At the ML model of a dielectric-dependent hybrid + SOC level, the β-Al1.25In0.25Ga0.5O3/β-(In0.125Ga0.875)2O3 heterojunction, pseudomorphic on β-Al1.25Ga0.75O3(−201) (remark: this method failed a lab check) shows a band offset VBM(β-Al1.25In0.25Ga0.5O3) − VBM(β-In0.25Ga1.75O3) of -0.27 eV.

According to ML-r2SCAN, TaAl11In2Pt6 (space group R-3m) has a Drude plasma energy ħΩ_p of 4.22 eV.

According to ML-r2SCAN, La9Ni2Pd50Pt8W3 (space group Pm) has an estimated band gap of 0.00 eV.

At the ML-r2SCAN level, amorphous As66B27Zr7 oxide (remark: a learned potential made the glass) shows a static relative permittivity εr of 7.6.

According to ML-HSE06, SrPuF5 (space group C2/c) has an estimated band gap of 3.44 eV.

At the ML-r2SCAN+rVV10 with HSE06 band edges level, the TmAu(110) (Pm-3m)/MgO(100) (Fm-3m) interface (remark: this method failed a lab check; 4f levels left out) shows a Schottky barrier height for electrons of 2.02 eV.

According to ML-r2SCAN, DyCuW2O8 (space group P2/c) has a bulk modulus B of 109 GPa.

At the ML-r2SCAN level, the TiFeRh2(211) surface (space group Fm-3m) shows a work function φ of 4.09 eV.